ML-r2SCAN meta-GGA gives Ni₅MoRu₆ in #65 an enthalpy of formation of 0.1 eV per atom.
ML-r2SCAN meta-GGA predicts that Al₂O₃ with a largely disordered SiSc overlayer (remark: a learned potential made the glass) has an unrelaxed W_sep of 3.0 J m-2.
ML-r2SCAN meta-GGA predicts that KNaEuNbO₅ in #129 (remark: without LO-TO splitting) has a highest Γ-point phonon frequency of 819 cm⁻¹.
an ML model of a dielectric-dependent hybrid with spin–orbit coupling predicts that the PbZr₀.₅Ti₀.₅O₃/PbHf₀.₇₅Ti₀.₂₅O₃ heterojunction, coherently strained to (001)-oriented KNbO₃ (remark: this method failed a lab check) has a barrier height for electrons going from PbZr₀.₅Ti₀.₅O₃ to PbHf₀.₇₅Ti₀.₂₅O₃ of -0.1 eV.
ML-r2SCAN and HSE06 predicts that NaSr₃TaO₆ in #167 has a static relative permittivity of 16.
ML-r2SCAN meta-GGA gives Hf4TiTh4N in C2/m a predicted energy gap of 0.0 eV.
ML-r2SCAN+rVV10 gives K3AsS3 in C222 a predicted energy gap of 2.4 eV.
ML-r2SCAN meta-GGA predicts that BaSr₃Be₄C₄ in #225 has a predicted energy gap of 0.0 eV.
ML-r2SCAN+rVV10 predicts that B₃₄H₂₀P₂O₈ in #2 has a conduction-band effective mass of 6 m₀.
ML-r2SCAN+rVV10 on a learned potential's paths gives bismuth vacancy (V_Bi) diffusion in BiCeTe₃ in #10 (ion charge: 3, path: the easiest) a migration energy ΔEm of 1.3 eV.
ML-r2SCAN meta-GGA predicts that a dilute Sr solute in Ti in P6/mmm has an enthalpy of dissolution of the solute from its elemental form of 3.4 eV.
ML-r2SCAN meta-GGA gives KLi₂Al₂SbS₇ in #121 (temp. 300 K) a monoisotopic lattice thermal conductivity of 1.3 W/(m K).
ML-r2SCAN meta-GGA gives ZnTi₄O₉ in #12 a direction-averaged phonon thermal conductivity of the isotopically pure crystal at room temperature from the Boltzmann transport equation with r2SCAN of 4 W/(m K).
ML-r2SCAN meta-GGA gives the (001) surface of Y2ScIn in P4/mmm a surface energy of 1.1 J m-2.
an ML model of a learned potential gives a-Si₀.₅₆Y₀.₃₇Sr₀.₀₇O₁.₀₈₂N₀.₄₄₂ a density ρ of 3.8 g cm⁻³.
ML-r2SCAN meta-GGA gives the (112) surface of TaNb2Ni in Cmmm a surface energy of 2.4 J m-2.